The numbers that follow are not calculations or measurements: all are machine-learned estimates of what the specified method would give. Some random noise has been added.

In the case of the manganese interstitial at the interface between TiCu2Al (relaxed from COD 1541231) and Si (111) (remark: an idealized interface), the interfacial segregation energy from ML-r2SCAN meta-GGA is about -2.1 eV.
In the case of arsenic on a host lattice site located at the Si (100)/Sn boundary (remark: an idealized interface), the interface segregation energy (lowest-energy interface site minus semiconductor bulk site) from ML-r2SCAN meta-GGA is -1.1 eV.
The value we adopt for the ML-r2SCAN meta-GGA segregation energy (dopant energy at the best interface site minus that inside the semiconductor) of the oxygen interstitial at the interface of SiGe (100) with an overlayer of HfGe (remark: an idealized interface) is about -1.8 eV.
For substitutional nitrogen on the Si site at the interface between Pt3Si and SiGe (100) (remark: an idealized interface), the bulk-to-interface transfer energy (dopant energy at the best interface site minus that in the semiconductor) expected from ML-r2SCAN meta-GGA is -1.60 eV.
For a system consisting of sulfur at an interstitial site at the buried interface of PtSi (MnP type)-covered Ge (110) (remark: an idealized interface), the ML-r2SCAN meta-GGA segregation energy per atom (most stable interface position minus a position inside the semiconductor) is -1.5 eV.
Checked the ML-r2SCAN meta-GGA segregation energy (best interface site versus semiconductor bulk, negative values favour pile-up) for indium on a host lattice site at an interface site in the CaGe (CrB type)/Ge (100) stack (remark: an idealized interface) and got -0.6 eV.
If ML-r2SCAN meta-GGA is used for a substitutional carbon atom in the interfacial region of GdSi2/Si (110) (remark: an idealized interface), the resulting dopant segregation energy is -1.5 eV.
With the ML-r2SCAN meta-GGA functional, the energy of segregation (dopant at the optimal interface site minus dopant in the semiconductor) for the ScCu/Si (100) heterointerface hosting substitutional germanium (remark: an idealized interface) works out to -0.2 eV.
Within the ML-r2SCAN meta-GGA approximation, the interfacial dopant segregation energy for arsenic occupying one Si site at the plane of contact between EuSi2 (ThSi2 type) and SiGe (100) (remark: an idealized interface) takes the value -1.1 eV.
Property: interfacial segregation energy (energy at the preferred interface site, taking the semiconductor interior as zero); system: the platinum interstitial located at the Si (100)/Ca5Ge3 boundary (remark: an idealized interface); ML-r2SCAN meta-GGA value: about -2.1 eV.
Note on the Nb_i defect located at the Ge (110)/GdSi (FeB type) boundary (remark: an idealized interface): best-site segregation energy (interface minus semiconductor interior) with ML-r2SCAN meta-GGA is -3.9 eV.
